Surrogate-model predictions

When Si on In's site next to Ti on Ga's site in CuAu-I ordered InGaAs2 in P-4m2 (an ordered alloy) is calculated with ML-HSE, the binding energy (positive if they attract) (between neutral defects) is -0.29 eV.
When Fe on Ga's site next to Mo on Ga's site in beta-Ga2O3 in C2/m is calculated with estimated HSE, the binding energy (positive if they attract) (Fermi level at the host's own trapped hole's level) is -0.44 eV.
We ran ML-HSE on Re on C's site next to Ti on Si's site in 4H-SiC in P63mc and found that its binding energy (positive if they attract) (between neutral defects) is 1.15 eV.
We ran ML-predicted HSE on As on O's site next to Te on O's site in α-quartz GeO2 in P3121 and found that its binding energy (positive if they attract) (As_O(+1) + Te_O(+2) → As_O–Te_O(+3)) is 1.29 eV.
When the tellurium-nickel pair (Te_N–Niᵢ) in sinoite (Si₂N₂O) is calculated with ML-estimated HSE (remark: shallow levels aren't counted), the transition level above valence band (-1/-3) is 6.6 eV.
We ran ML-estimated HSE on the iodine-copper pair (I_F–Cuᵢ) in cubic CaF₂ and found that its binding energy (positive if they attract) (I_F(0) + Cu_i(-1) → I_F–Cu_i(-1)) is 0.85 eV.
When the copper-iron pair (Cu_Si–Feᵢ) in HfSiO₄ in I4₁/amd, #141 is calculated with surrogate HSE, the binding energy (positive if they attract) (Cu_Si(-2) + Fe_i(+2) → Cu_Si–Fe_i(0)) is 3.28 eV.
When the magnesium-phosphorus pair (Mg_Al–P_Al) in corundum (Al₂O₃) is calculated with ML-HSE (remark: shallow levels aren't counted), the transition level above valence band (-1/-3) is 6.48 eV.
We ran ML-predicted HSE on P on Hf's site next to Y on Hf's site in monoclinic HfO2 in P21/c (remark: shallow levels aren't counted) and found that its transition level below conduction band (0/-2) is 1.39 eV.
We ran surrogate r²SCAN on vacancy-mediated selenium diffusion on the nickel sublattice in fcc Ni and found that its migration barrier is 1.23 eV.
When the chromium-nickel pair (Crᵢ–Niᵢ) in diamond cubic Si is calculated with surrogate HSE, the binding energy (positive if they attract) (Cr_i(0) + Ni_i(0) → Cr_i–Ni_i(0)) is 0.3 eV.
We ran ML-HSE on the rhenium-vacancy pair (Re_Ga–V_N) in wurtzite GaN (remark: shallow levels aren't counted) and found that its transition level above valence band (+3/+2) is 0.85 eV.
We ran ML-predicted HSE on the carbon-iodine pair (C_S–I_S) in 2H-WS₂ (remark: shallow levels aren't counted) and found that its transition level above valence band (+1/0) is 0.11 eV.
We ran ML-predicted HSE on the chlorine-nickel pair (Cl_C–Niᵢ) in C in Fd-3m, #227 (remark: shallow levels aren't counted) and found that its transition level above valence band (-1/-2) is 4.97 eV.
We ran ML-estimated r²SCAN on P migration by the interstitial mechanism in ZnTe in F-43m (zinc-blende, charge 0) and found that its migration barrier is 0.52 eV.
We ran ML-predicted HSE on the complex formed by carbon substituting for nitrogen and the vanadium interstitial in wurtzite AlN in P6₃mc, #186 and found that its binding energy (positive if they attract) (C_N(-1) + vanadium_i(0) → C_N–vanadium_i(-1)) is 0.46 eV.